ML estimates for materials that may not exist.

Formula  Symmetry  Case  Functional  Remark  Result
NaYS₂(0001)/Ca₄P₂O(001)  -  -  ML-r2SCAN+rVV10 with HSE06 band edges  -  band offset VBM(film) − VBM(substrate) -1.73 eV
ZnSb₂O₃Br₂  P1̄, triclinic  -  ML-r2SCAN+U+rVV10  -  G-modulus 14.5 GPa
amorphous (Ta₂O₅)₀.₄₂₂(Al₂O₃)₀.₄₁₃(ZrO₂)₀.₁₆₅  -  -  ML-r2SCAN+rVV10  a learned potential made the glass  E 114 GPa
AlP(110)/WSi₂ interface  -  -  ML-DFT (r2SCAN)  -  interface energy E_int 2.02 J/m^2
lanthanum nickel aluminum oxide (La₃NiAlO₇)  P6₃, hexagonal  (101̄1) surface  ML-DFT (r2SCAN)  -  E_surf 1.18 J/m^2
amorphous As41Mg33Ta26 oxide  -  -  an ML model of a learned potential  -  density ρ 4.79 g/cm³
intermetallic Ir₂OsHf₈  P1̄, triclinic  -  ML-r2SCAN+rVV10  -  predicted VBM–CBM gap 0.00 eV
AuCl bilayer  -  -  ML-r2SCAN+rVV10  this method failed a lab check  work of separation 0.258 J/m^2
CaFe₃Te₂O₁₁  Cm, monoclinic  -  ML-DFT (r2SCAN)  -  G-modulus 62 GPa
bilayer TiCu2Te2  -  -  ML-r2SCAN+rVV10  this method failed a lab check  work of separation 0.359 J/m^2
intermetallic Sc₉Zr₄Re₂₃  P31m, trigonal  -  ML-DFT (r2SCAN)  -  compression modulus 235 GPa
Ni3Sb on CdSe(0001)  -  -  ML-DFT (r2SCAN)  -  interface energy E_int 0.59 J/m^2